According to ML-r2SCAN+rVV10 with HSE06 band edges, zirconium on the yttrium site in YCu3Sc2S6 (#62) (remark: further charges may be stable) has an E(+1/0) - E_VBM of 1.6 eV.
According to ML-r2SCAN with HSE06 band edges, Al on Sc's site in Sc3AlO6 (R-3) (remark: further charges may be stable) has an E(+1/0) - E_VBM of 0.8 eV.
According to ML-r2SCAN+rVV10 with HSE06 band edges, germanium on the cadmium site in Mg7Al2Cd7Te16S (#160) (remark: further charges may be stable) has an E(+1/0) - E_VBM of 0.5 eV.
At the ML-HSE level, a strontium interstitial in Sr3NF3 (#11) (remark: further charges may be stable) shows an E(+1/0) - E_VBM of 2.7 eV.
At the ML-r2SCAN with HSE06 band edges level, manganese on the zinc site in ordered ZnTe0.75S0.25 (#215) (remark: further charges may be stable) shows an E(+1/0) - E_VBM of 0.0 eV.
According to ML-r2SCAN with HSE06 band edges, Mn on Mg's site in Ag2MgGeS4 (I-4) (remark: further charges may be stable) has an E(+1/0) - E_VBM of 0.2 eV.
At the ML-HSE level, chlorine on the oxygen site in CsSm(CO3)2 (#15) (remark: further charges may be stable; 4f levels left out) shows an E(+1/0) - E_VBM of 3.5 eV.
At the ML-r2SCAN with HSE06 band edges level, chlorine on the oxygen site in Ba2ScTaO6 (#225) (remark: further charges may be stable) shows an E(+1/0) - E_VBM of 4.6 eV.
At the ML-HSE level, a missing nitrogen atom in WBa2N3H (#127) (remark: further charges may be stable) shows an E(+1/0) - E_VBM of 1.9 eV.
According to ML-r2SCAN with HSE06 band edges, chlorine on the oxygen site in SnMo2O8 (#198) (remark: further charges may be stable) has an E(+1/0) - E_VBM of 3.5 eV.
At the ML-r2SCAN with HSE06 band edges level, antimony on the tin site in ordered Sn0.1875Si0.8125 (#1) (remark: further charges may be stable) shows an E(+1/0) - E_VBM of 0.9 eV.
According to ML-HSE, nitrogen on the oxygen site in IrSO4 (#15) (remark: further charges may be stable) has an E(+1/0) - E_VBM of 0.2 eV.
At the ML-HSE level, a lead antisite on the zinc site in Zn2PbSe4 (#82) (remark: further charges may be stable) shows an E(+1/0) - E_VBM of 0.9 eV.
At the ML-r2SCAN+rVV10 with HSE06 band edges level, palladium on the selenium site in CsAs2Se3 (#62) (remark: further charges may be stable) shows an E(+1/0) - E_VBM of 0.6 eV.
According to ML-HSE, nickel on the zinc site in ordered Cd0.75Zn0.25O (#31) (remark: further charges may be stable) has an E(+1/0) - E_VBM of 0.8 eV.
According to ML-HSE, interstitial Tl in LaTlSeS (P1) (remark: further charges may be stable) has an E(+1/0) - E_VBM of 1.6 eV.
At the ML-r2SCAN with HSE06 band edges level, a tungsten antisite on the bismuth site in Bi2WO6 (#13) (remark: further charges may be stable) shows an E(+1/0) - E_VBM of 3.0 eV.
At the ML-HSE level, a cesium antisite on the strontium site in Sr4Cs2O7 (#14) (remark: further charges may be stable) shows an E(+1/0) - E_VBM of 0.5 eV.
According to ML-DD-RSH-CAM, fluorine on the tellurium site in Ga4SnAs2Te (#121) (remark: further charges may be stable) has an E(+1/0) - E_VBM of 0.7 eV.
According to ML-r2SCAN with HSE06 band edges, bismuth on the nitrogen site in ordered Sc0.125Ga0.875N (#8) (remark: further charges may be stable) has an E(+1/0) - E_VBM of 1.6 eV.
At the ML-HSE level, an oxygen interstitial in InOBr (#129) (remark: further charges may be stable) shows an E(+1/0) - E_VBM of 0.8 eV.
According to ML-r2SCAN with HSE06 band edges, barium on the potassium site in KHfS2F (#11) (remark: further charges may be stable) has an E(+1/0) - E_VBM of 2.7 eV.
According to ML-r2SCAN with HSE06 band edges, a missing oxygen atom in Ba4AlSbO8 (#14) (remark: further charges may be stable) has an E(+1/0) - E_VBM of 2.4 eV.
According to ML-r2SCAN with HSE06 band edges, a vanadium antisite on the calcium site in CaV2O(PO4)2 (#62) (remark: further charges may be stable) has an E(+1/0) - E_VBM of 1.5 eV.
At the ML-HSE level, sulfur on the phosphorus site in BaP3 (#12) (remark: further charges may be stable) shows an E(+1/0) - E_VBM of 0.8 eV.
At the ML-HSE level, Br on O's site in SrTiSiO5 (C2/c) (remark: further charges may be stable) shows an E(+1/0) - E_VBM of 3.9 eV.
According to ML-r2SCAN with HSE06 band edges, neodymium on the gallium site in ordered Ga0.25Al0.75N (#215) (remark: further charges may be stable; 4f levels left out) has an E(+1/0) - E_VBM of 0.6 eV.
According to ML-HSE, neodymium on the vanadium site in V2O5 (#9) (remark: further charges may be stable; 4f levels left out) has an E(+1/0) - E_VBM of 1.3 eV.
According to ML-r2SCAN with HSE06 band edges, vanadium on the titanium site in LiTi3Ag3F21 (#64) (remark: further charges may be stable) has an E(+1/0) - E_VBM of 1.4 eV.
At the ML-r2SCAN+rVV10 with HSE06 band edges level, an aluminum antisite on the gallium site in Ba2GaAlSe5 (#36) (remark: further charges may be stable) shows an E(+1/0) - E_VBM of 0.2 eV.
At the ML-DD-RSH-CAM level, thulium on the calcium site in Ca2SiO4 (#14) (remark: further charges may be stable; 4f levels left out) shows an E(+1/0) - E_VBM of 7.7 eV.
According to ML-r2SCAN with HSE06 band edges, a vanadium antisite on the copper site in Cu3VS4 (#215) (remark: further charges may be stable) has an E(+1/0) - E_VBM of 0.8 eV.